Ge10H8CuN3O2 in P2/c by ML-r²SCAN+rVV10 shifted to the HSE06 gap -> threshold energy for direct absorption of 10 per micrometer 2.83 eV
La3Ga5O12 (lanthanum gallium oxide) in Ia-3d, No. 230 by ML-r²SCAN shifted to the HSE06 gap -> threshold energy for direct absorption of 10 per micrometer 5.82 eV
ZnMg3NaB2N6 in R-3m, No. 166 by ML-r²SCAN shifted to the HSE06 gap -> threshold energy for direct absorption of 10 per micrometer 1.61 eV
BaSnF6 (barium tin fluoride) in P312, No. 149 by ML-r²SCAN shifted to the HSE06 gap -> threshold energy for direct absorption of 10 per micrometer 8.68 eV
BiRe2Be2RbBr8F8 in C2, No. 5 by ML-r²SCAN+rVV10 shifted to the HSE06 gap -> threshold energy for direct absorption of 10 per micrometer 3.46 eV
InAlSe2 (indium aluminum selenide) in Pnma, No. 62 by ML-r²SCAN+rVV10 shifted to the HSE06 gap -> threshold energy for direct absorption of 10 per micrometer 2.56 eV
Ni9Ge4SeS18 in P-1, No. 2 by ML-r²SCAN+rVV10 shifted to the HSE06 gap -> threshold energy for direct absorption of 10 per micrometer 1.77 eV
Lu2C3N6 in R-3c, No. 167 by ML-r²SCAN shifted to the HSE06 gap -> threshold energy for direct absorption of 10 per micrometer 5.43 eV
AsCuO3 in P-1 by ML-r²SCAN+U shifted to the HSE06 gap -> threshold energy for direct absorption of 10 per micrometer 2.83 eV
Ca2MoSnO6 (calcium molybdenum tin oxide) in P21/c, No. 14 by ML-r²SCAN+U shifted to the HSE06 gap -> threshold energy for direct absorption of 10 per micrometer 2.50 eV
Ca3Ce5Pb2I12Br18 in C2/m by ML-r²SCAN+rVV10 shifted to the HSE06 gap -> threshold energy for direct absorption of 10 per micrometer 1.67 eV
Rb3Li4Ag3SbP3S14 in C2/c by ML-r²SCAN shifted to the HSE06 gap -> threshold energy for direct absorption of 10 per micrometer 3.49 eV
Na4CePu3O8 (sodium cerium plutonium oxide) in R-3m, No. 166 by ML-r²SCAN shifted to the HSE06 gap -> threshold energy for direct absorption of 10 per micrometer 2.47 eV
Nd3SBr4Cl3 in P3 by ML-r²SCAN+U+rVV10 shifted to the HSE06 gap -> threshold energy for direct absorption of 10 per micrometer 4.90 eV
Rb4Li6Si5Pb5O20 in P63cm, No. 185 by ML-r²SCAN shifted to the HSE06 gap -> threshold energy for direct absorption of 10 per micrometer 4.71 eV
Mn3VBr8 (manganese vanadium bromide) in R-3m, No. 166 by ML-r²SCAN+U+rVV10 shifted to the HSE06 gap -> threshold energy for direct absorption of 10 per micrometer 5.25 eV
MgAgI3 (magnesium silver iodide) in C2/m, No. 12 by ML-r²SCAN+rVV10 shifted to the HSE06 gap -> threshold energy for direct absorption of 10 per micrometer 4.53 eV
K3SnGe2Br6F3 in Cm by ML-r²SCAN+rVV10 shifted to the HSE06 gap -> threshold energy for direct absorption of 10 per micrometer 2.95 eV
AuBaSeF in Pmn21, No. 31 by ML-r²SCAN shifted to the HSE06 gap -> threshold energy for direct absorption of 10 per micrometer 3.17 eV
C8H8Br2BeN4 in R3, No. 146 by ML-r²SCAN+rVV10 shifted to the HSE06 gap -> threshold energy for direct absorption of 10 per micrometer 3.96 eV
Li2VO4H in P21, No. 4 by ML-r²SCAN shifted to the HSE06 gap -> threshold energy for direct absorption of 10 per micrometer 5.66 eV
Bi2MgO6 (bismuth magnesium oxide) in P321, No. 150 by ML-r²SCAN shifted to the HSE06 gap -> threshold energy for direct absorption of 10 per micrometer 2.38 eV
IrCu6O8I in Fm-3m, No. 225 by ML-r²SCAN shifted to the HSE06 gap -> threshold energy for direct absorption of 10 per micrometer 2.39 eV
Fe2O13P3 in I-4, No. 82 by ML-r²SCAN+U shifted to the HSE06 gap -> threshold energy for direct absorption of 10 per micrometer 3.29 eV